Task: estimate the ML-r²SCAN result for MgN2Zr (I-42d).
Answer: largest energy harvesting figure of merit e31,f²/ε 3.24 GPa

Q: What does ML-r²SCAN give for CsZnAmS3 (Cmcm)?
A: The ħω of the lowest plasmon is 9.8 eV.

Q: What does ML-r²SCAN+U give for RbMoO(VO4)N (P4/nmm)?
A: The estimated volume deformation potential of the band gap aV is 0.72 eV.

Task: estimate the ML-r²SCAN result for AlGa4RhY2 (Amm2).
Answer: Im ε_inter at ħω = 1.5 eV 26.3

Q: What does ML-r²SCAN give for Mg5Ag6Sb3Pd7 (R3m)?
A: The Im ε_inter at ħω = 1 eV is 28.3.

Q: What does ML-r²SCAN with spin–orbit coupling give for As2H5C7N2Cl (P-1)?
A: The valence-band spin-splitting coefficient α is 0.0000 eV Å.

Task: estimate the ML-r²SCAN result for BaLaN7Si4 (P63mc).
Answer: electron effective mass mn* (density of states) 0.46 mₑ

Q: What does ML-r²SCAN give for Al2NiPt5 (Pbam)?
A: The ρ is 16.1 g/cc.

Q: What does ML-r²SCAN give for Au4Sc2Y (I4/mmm)?
A: The reflection dip wavelength λ_dip is 532 nm.

Task: estimate the ML-HSE06 with spin–orbit coupling result for the interface of In0.625Al0.1875Ga0.1875P with Al0.625In0.375P (substrate: InP(001)).
Answer: estimated energy gap of In0.375Al0.625P 1.70 eV

Task: estimate the ML-r²SCAN result for AuYPd2 (P4/mmm).
Answer: mean sound velocity vm 2.23 km/s

Q: What does ML-r²SCAN give for Ca2NbO6Tm (Imm2) (remark: 4f levels left out)?
A: The estimated hydrostatic deformation potential of the lowest direct gap (dE/d ln V) is -1.10 eV.

Q: What does ML-r²SCAN give for MgPd4Pt7 (R-3m)?
A: The interconnect figure of merit ρλ is 7.2 ×10⁻¹⁶ Ω m².

Task: estimate the ML-r²SCAN and HSE06 result for Al2BiAs (I-42d).
Answer: integrated intensity of the strongest infrared absorption band 574 km/mol

Task: estimate the ML-PBEsol result for La3Nb4O9 (C2/m).
Answer: cell volume per atom 14.0 Å^3/atom

Task: estimate the ML-r²SCAN result for Mg2PtZn3 (R-3m).
Answer: Im ε_inter at ħω = 1.25 eV 31.8

Q: What does ML-r²SCAN give for GeNiZr2 (P4/mmm)?
A: The lowest plasma frequency ωp is 3.08 eV.

Task: estimate the ML-r²SCAN result for Li2Nd2S3Se (Cm) (evaluated at temperature T = 300 K).
Answer: κL 2.37 W/(m·K)

Task: estimate the ML-r²SCAN result for AuBaFSe (Cmme).
Answer: sub-gap reflectivity R 0.159

Q: What does ML-r²SCAN shifted to the HSE06 gap give for AgCsK2O2 (I4/mmm)?
A: The birefringence Δn at long wavelengths is 0.115.

Task: estimate the ML-r²SCAN shifted to the HSE06 gap result for Cs3Tl3PbO8 (R-3m).
Answer: birefringence Δn at long wavelengths 0.122

Task: estimate the ML-r²SCAN result for CGa2Rh2Sr (P4/mmm).
Answer: Im ε_inter at ħω = 0.75 eV 27.7

Task: estimate the ML-r²SCAN+rVV10 result for hexagonal WC(11-20) on TiO2(101) (P42/mnm).
Answer: interfacial dipole -0.09 eV

Q: What does ML-r²SCAN give for Sc3S2 (R-3m)?
A: The unscreened intraband plasma energy is 2.61 eV.

Q: What does ML-r²SCAN give for Al3Au2Sn3Y8 (R3m)?
A: The maximum plasma energy ħω_p is 1.90 eV.

Task: estimate the ML-r²SCAN and r²SCAN+rVV10 result for indium(II) chloride (InCl2) (Pnna).
Answer: refractive index anisotropy (Δn) 0.039

Task: estimate the ML-r²SCAN result for MgPd2Te (P-6m2).
Answer: universal anisotropy factor AU 1.53

Q: What does ML-r²SCAN give for the (100) face of HfO6Si2 (C2/c)?
A: The filled surface-state level above Ev is 0.456 eV.

Task: estimate the ML-r²SCAN+U+rVV10 result for Br5CoMn (P-1).
Answer: DOS-weighted average phonon frequency ωav 122 cm⁻¹

Q: What does ML-r²SCAN give for a neutral yttrium vacancy defect (Vac(Y)) in Al2TeY5 (Immm) (Y-rich regime)?
A: The ΔEf without atomic relaxation is 1.54 eV.

Q: What does ML-r²SCAN give for Sr3Pt4Si4 (Immm)?
A: The elastic tensor component C44 is 44.0 GPa.

Task: estimate the ML-r²SCAN+rVV10 result for Bi4Cl22Er3Na (P-1).
Answer: valence-band density-of-states effective mass 5.7 mₑ